- P1 Pd1 Sc1 [#11]: ML-r2SCAN bulk modulus K 141 GPa